Surrogate-model predictions for known or invented materials (not calculations).

* Sr4In2Ag (R-3m): ML-r²SCAN elastic modulus 30.0 GPa
* orthorhombic Rh$_{2}$AgCa$_{6}$ (Immm), neutral Rh monovacancy (V$_{\mathrm{Rh}}$), Rh-rich conditions: ML-r²SCAN change in net magnetic moment 0.00 μB
* MgC2FeIr2Pt2 (P-4m2): ML-r²SCAN ρ 14.4 g/cm3
* tetragonal IrCs$_{2}$Br$_{2}$F$_{4}$ (I4/mmm): ML-r²SCAN+rVV10 predicted direct band gap 0.55 eV
* cubic PdIr$_{2}$FeGa$_{2}$V$_{2}$ (Fm$\bar{3}$m): ML-r²SCAN electrical resistivity times electron MFP 14.8 ×10⁻¹⁶ Ω m²
* tetragonal Au$_{8}$Si (I4/mmm): ML-r²SCAN hyperbolic bandwidth 0.000 eV
* triclinic Cr$_{6}$VNbSc (P$\bar{1}$): ML-r²SCAN product of resistivity and electron mean free path along the most favourable axis 17.9 ×10⁻¹⁶ Ω m²
* orthorhombic La$_{22}$Ni$_{9}$Sn$_{12}$P$_{2}$Ru$_{3}$ (Pmc2$_{1}$): ML-r²SCAN gravimetric heat capacity at constant volume (298 K) 0.218 J/g·K
* monoclinic RhNiY$_{2}$O$_{6}$ (P2$_{1}$/c): ML-r²SCAN+U+rVV10 relative change in magnetic moment per unit volumetric strain, (dM/M)/(dV/V) 0.28
* cubic Re$_{24}$Hf$_{5}$ (I$\bar{4}$3m): ML-r²SCAN Pugh's ductility index (B/G) 3.25
* rhombohedral ordered KSbTe$_{1.5}$Se$_{1.5}$ (R3m): ML-r²SCAN+SOC coefficient α of the SOC-induced valence-band spin splitting 0.5049 eV Å
* rhombohedral Ni$_{5}$Li$_{2}$O$_{6}$ (R$\bar{3}$m): ML-r²SCAN+U shifted to the HSE06 gap real refractive index (589 nm) 2.14
* tetragonal ZnFe$_{3}$Cr$_{4}$ (P4/mmm): ML-r²SCAN universal elastic anisotropy (A$_{U}$) 0.57
* BaLa8Co4 (I4/m): ML-r²SCAN absolute value of the spin polarization at E$_{F}$ 1.5 %
* K2HgBe2F8 (R-3m): ML-r²SCAN+rVV10 predicted electronic band gap E$_{g}$ with SOC included 3.70 eV
* HfNiGa2 (I4mm): ML-r²SCAN inverse volume compressibility 150 GPa